Estimated by a model fitted to DFT

estimated r2SCAN+rVV10 gives Cr3Si(100) [Pm-3n] deposited on NaI(110) [Fm-3m] (remark: this method failed a lab check: work of separation) an interface separation energy of 0.8 J/m².

estimated r2SCAN+rVV10 gives LiO(11-20) [P6_3/mmc] deposited on Sr3V2O8(01-12) [R-3m] an interface separation energy of 1.2 J/m².

estimated r2SCAN+rVV10 predicts that C2/m CuAl(001) on P-3m1 SrMg2Sb2(0001) (remark: this method failed a lab check: work of separation) has an interface separation energy of 1.5 J/m².

estimated r2SCAN+rVV10 gives WSi2(101) [I4/mmm] deposited on In4Sn3O12(001) [P-1] (remark: this method failed a lab check: work of separation) an interface separation energy of 2.8 J/m².

estimated r2SCAN+rVV10 gives Co2MnGa(110) [Fm-3m] deposited on LaRh(010) [Cmcm] an interface separation energy of 2.6 J/m².

estimated r2SCAN+rVV10 predicts that NiSb(0001) [P6_3/mmc] deposited on CuTe(001) [Pmmn] has an interface separation energy of 1.5 J/m².

estimated r2SCAN+rVV10 predicts that Fm-3m Ca(111) on P42/mnm MoO2(001) has an interface separation energy of 2.6 J/m².

estimated r2SCAN+rVV10 predicts that Cu3NbSe4(110) [P-43m] deposited on CuInS2(110) [I-42d] has an interface separation energy of 0.7 J/m².

estimated r2SCAN+rVV10 gives Co2FeSi(111) [Fm-3m] deposited on RbTbSe2(10-14) [R-3m] (remark: this method failed a lab check: work of separation) an interface separation energy of 1.4 J/m².

estimated r2SCAN+rVV10 predicts that Al(110) [Fm-3m] deposited on Ta(100) [Im-3m] has an interface separation energy of 3.8 J/m².

estimated r2SCAN+rVV10 predicts that FePt(001) [P4/mmm] deposited on ZrNi3(10-11) [P6_3/mmc] has an interface separation energy of 5 J/m².

estimated r2SCAN+rVV10 predicts that Rb2O(111) [Fm-3m] deposited on GaAs(110) [F-43m] has an interface separation energy of 0.3 J/m².

estimated r2SCAN+rVV10 gives ScSb(100) [Fm-3m] deposited on CoGe(001) [C2/m] an interface separation energy of 2.2 J/m².

estimated r2SCAN+rVV10 gives TiAlN2(001) [P4/mmm] [rock salt (100)] deposited on Ir4Si5(001) [P2_1/m] an interface separation energy of 2.7 J/m².

estimated r2SCAN+rVV10 predicts that Pt5Se4(001) [P2_1/c] deposited on BiO2(11-1) [C2/c] (remark: this method failed a lab check: work of separation) has an interface separation energy of 0.6 J/m².

estimated r2SCAN+rVV10 predicts that V3Si(110) [Pm-3n] deposited on Ti2GaN(0001) [P6_3/mmc] has an interface separation energy of 4.2 J/m².